Surrogate-model predictions for materials that may not exist.

ML-r2SCAN+rVV10 run on C₇H₃OBrF₂ (space group P1̄, no. 2) finished: electron effective mass m* = 5 m_e
ML-r2SCAN+rVV10 run on In₂H₂Se (space group C2/c, no. 15) finished: electron effective mass m* = 0.3 m_e
ML-r2SCAN+rVV10 run on C₁₂H₉Cl₃VFO (space group P1̄, no. 2) finished: electron effective mass m* = 17 m_e
ML-r2SCAN run on KMnPuO₆ (space group P312, no. 149) finished: electron effective mass m* = 8 m_e
ML-r2SCAN+rVV10 run on LiAg₃TiTe₄ (space group P4̄3m, no. 215) finished: electron effective mass m* = 2.8 m_e
ML-r2SCAN+rVV10 run on Cs₆Ca₆Br₁₆Cl₁₄O₃ (space group I4/mmm, no. 139) finished: electron effective mass m* = 2.0 m_e
ML-r2SCAN run on Zn3Ge6P8 (space group R-3c) finished: electron effective mass m* = 0.4 m_e
ML-r2SCAN+rVV10 run on HfSb₄Te₁₂Ir₄ (space group F4̄3m, no. 216) finished: electron effective mass m* = 0.4 m_e
ML-r2SCAN run on V3Se3I (space group P3m1) finished: electron effective mass m* = 4 m_e
ML-r2SCAN run on BaCe₂MnO₅ (space group I4/mcm, no. 140) finished: electron effective mass m* = 1.2 m_e
ML-r2SCAN+U run on V₂ScO₄ (space group C2/c, no. 15) finished: electron effective mass m* = 7 m_e
ML-r2SCAN run on SrNb₂VGeO₁₀ (space group P3, no. 143) finished: electron effective mass m* = 12 m_e
ML-r2SCAN+rVV10 run on KDy2H2C3N6 (space group P21/c) finished: electron effective mass m* = 2.5 m_e
ML-r2SCAN run on Rb₈Y₂Sc₆SnS₁₈ (space group R3̄m, no. 166) finished: electron effective mass m* = 0.5 m_e
ML-r2SCAN run on scandium sesquisulfide (space group R3̄, no. 148) finished: electron effective mass m* = 1.2 m_e
ML-r2SCAN run on KLiS₂O₇ (space group P1̄, no. 2) finished: electron effective mass m* = 0.6 m_e
ML-r2SCAN+U run on RaMoF6 (space group P-31c) finished: electron effective mass m* = 30 m_e
ML-r2SCAN+rVV10 run on VAgP₂Se₂S₄ (space group P2₁/c, no. 14) finished: electron effective mass m* = 10 m_e
ML-r2SCAN+rVV10 run on C₁₄H₁₆CdCl₄As₂ (space group P2₁/c, no. 14) finished: electron effective mass m* = 3 m_e
ML-r2SCAN, without spin-orbit coupling, over all directions run on MgMn2SO2 (space group P-3) finished: electron effective mass m* = 0.7 m_e
ML-r2SCAN+rVV10 run on Rb₂PbSnBr₆ (space group R3, no. 146) finished: electron effective mass m* = 0.6 m_e
ML-r2SCAN+rVV10 run on BaAcO₂Cl (space group I4mm, no. 107) finished: electron effective mass m* = 0.5 m_e
ML-r2SCAN+rVV10 run on ordered BeMo₁.₅W₀.₅Se₂.₅S₂.₅ (space group P1̄, no. 2) finished: electron effective mass m* = 0.8 m_e
ML-r2SCAN+U run on Mg₆Ni₅O₁₅ (space group R32, no. 155) finished: electron effective mass m* = 3 m_e